Rough figures, taken from calculations and perturbed at random

compound & symmetry & system & method & binding energy (positive if they attract) (Fermi level at the conduction band's bottom) [eV] \\
\hline
InGaZnO4 & P2/m, #10 & oxygen self-interstitial adjacent to an aluminum dopant on a gallium site, ordered alloy structure & approximate HSE06 hybrid DFT & 0.26 \\